Values estimated by a neural network (not first-principles results):

With ML-hybrid DFT (HSE06), we obtain for tetragonal NaIn(IO3)4 in I4/m a birefringence of 0.110. With ML-DFT (r2SCAN), we obtain for hexagonal Cs2PtC2H in P-6m2 a resistivity times mean free path along worst axis of 295 ×10⁻¹⁶ Ω m². Calculations on K3PS3 in P213 with ML-r²SCAN+rVV10 and r²SCAN yield a largest thickness coupling k2 of 0.15 %. Calculations on Lu2O2S in P-3m1 with ML-DFT (r2SCAN) yield a widest phonon gap of 30 cm-1. Calculations on Ti3WSn2 in P4/mmm with ML-DFT (r2SCAN) yield a bulk over shear modulus of 2.29. Calculations on FrRbPdI4 in Pmmm with ML-r²SCAN+rVV10 yield a hole mass (along c) of 2.51 m_e. Calculations on NiInZrS3 in P-1 with ML-DFT (r2SCAN) yield an elastic constant (C44) of 21.6 GPa. With ML-DFT (r2SCAN), we obtain for tetragonal TiIrPd2 in P4/mmm a volume of 14.5 Å³ per atom. With ML-DFT (r2SCAN), we obtain for orthorhombic Ca3Pd4Ge4 in Immm a resistivity times mean free path of 17.0 ×10⁻¹⁶ Ω m². With ML-r²SCAN shifted to the HSE06 gap, we obtain for monoclinic BaCF in C2/m an onset of direct absorption at 1 per μm of 5.15 eV. Calculations on orthorhombic Ra5Sb2Se2 in Ima2 with ML-r²SCAN+rVV10 yield a volume of 45.5 Å³ per atom. Calculations on rhombohedral SnNi6Zn5 in R3m with ML-DFT (r2SCAN) yield a daylight through a 10 nm film of 40.0 %. With ML-DFT (r2SCAN), we obtain for Si(SO4)2 in R3 a hole mass (along c) of 8.7 m_e. With ML-r²SCAN+rVV10, we obtain for amorphous Zn42Zr26Sn20Si12 oxide (remark: a learned potential made the glass) a mean coordination of the cations of 5.15. With ML-r²SCAN+U, we obtain for rhombohedral Fe3V(AsO4)6 in R3 a Poisson ratio of 0.179. With ML-r²SCAN with spin–orbit coupling, we obtain for SrSe in P42/mnm a valence spin splitting coefficient α of 0.0000 eV Å.